Estimates for ideal, clean interfaces

Compound; Theory; Remark; Work of separation [J/m²]
orthorhombic SrCaSi(001)/tetragonal La2O2Te(102) stack; ML-estimated r2SCAN+rVV10; -; 0.8
Ca(111) on TiB(210) (FeB structure); ML-estimated r2SCAN+rVV10; this method has passed no lab check, and failed one on pairs that react; 2.13
P63/mmc InSe(0001) on I-42d CuInSe2(110); ML-estimated r2SCAN+rVV10; -; 0.19
rhombohedral NiS(10-11)/cubic Ge(100) stack; ML-estimated r2SCAN+rVV10; this method failed a lab check: work of separation; 1.43
Cmcm CaAg(111) on R-3m KDyS2(10-14); ML-estimated r2SCAN+rVV10; this method failed a lab check: work of separation; 0.97
tetragonal BaNb4O6(001)/orthorhombic VB(010) stack; ML-estimated r2SCAN+rVV10; -; 4.55
orthorhombic In4Se3(010)/hexagonal KSnAs(10-10) stack; ML-estimated r2SCAN+rVV10; -; 0.46
orthorhombic SrRuO3(100)/cubic BaF2(110) stack; ML-estimated r2SCAN+rVV10; this method failed a lab check: work of separation; 0.72
Cc Cu2SiSe3(010) on R-3c LaAlO3(11-20); ML-estimated r2SCAN+rVV10; -; 0.91
cubic ZrB12(111)/hexagonal V2GaC(0001) stack; ML-estimated r2SCAN+rVV10; -; 7.89
orthorhombic CuTe(001)/orthorhombic Ag3Sn(100) stack; ML-estimated r2SCAN+rVV10; -; 0.56
cubic Fe(111)/cubic NaBr(100) stack; ML-estimated r2SCAN+rVV10; this method failed a lab check: work of separation; 0.48
cubic MgPd(100)/cubic LiGa(100) stack; ML-estimated r2SCAN+rVV10; -; 3.38
rhombohedral Al2O3(0001)/rhombohedral KSmS2(0001) stack; ML-estimated r2SCAN+rVV10; -; 0.74
Pm-3m SrTl(111) on P63/mmc Ti2AlN(0001); ML-estimated r2SCAN+rVV10; -; 2.6
hexagonal ThNi2(10-11)/cubic HfW2(110) stack; ML-estimated r2SCAN+rVV10; -; 4.23
P4/mmm MnPd(110) on I4/m Nb5Se4(110); ML-estimated r2SCAN+rVV10; -; 1.8
Pt(001) on Al-ended V2AlC(0001) (211 MAX structure); ML-estimated r2SCAN+rVV10; this method has passed no lab check, and failed one on pairs that react; 5.44
P41212 TeO2(101) on P42/ncm AuBr(001); ML-estimated r2SCAN+rVV10; -; 0.2
hexagonal Mo2GaC(0001)/tetragonal Ti2N(110) stack; ML-estimated r2SCAN+rVV10; -; 4.53
Im-3m Nb(110) on Pbcn V2C(010); ML-estimated r2SCAN+rVV10; -; 4.93
Pm-3m VIr3(110) on P63/mmc Na3Sb(0001); ML-estimated r2SCAN+rVV10; this method failed a lab check: work of separation; 1.7
cubic Pd3Sn(110)/orthorhombic RbO(011) stack; ML-estimated r2SCAN+rVV10; this method failed a lab check: work of separation; 0.57
CuZn(110) on an Al2SiO5(101) substrate; ML-estimated r2SCAN+rVV10; this method failed a lab check: a work of adhesion's change between two substrates; 0.75
cubic SrTl(110)/cubic ScRh3(100) stack; ML-estimated r2SCAN+rVV10; -; 2.9
orthorhombic BiNbO4(100)/hexagonal ZnO(11-20) stack; ML-estimated r2SCAN+rVV10; -; 1.45
cubic TlBr(110)/rhombohedral BaTiO3(11-20) stack; ML-estimated r2SCAN+rVV10; -; 0.9
Ca(001) on a Si-terminated Mo3Si(110) substrate; ML-estimated r2SCAN+rVV10; this method has passed no lab check, and failed one on pairs that react; 2.18
cubic LiTl(100)/cubic Nb3Al2C(100) stack; ML-estimated r2SCAN+rVV10; -; 2.1
hexagonal NbB2(0001)/cubic Pt(110) stack; ML-estimated r2SCAN+rVV10; -; 5.99
cubic La2Sn2O7(100)/tetragonal CaGeN2(001) stack; ML-estimated r2SCAN+rVV10; -; 2.53
orthorhombic GeSe(100)/tetragonal WO3(001) stack; ML-estimated r2SCAN+rVV10; -; 0.26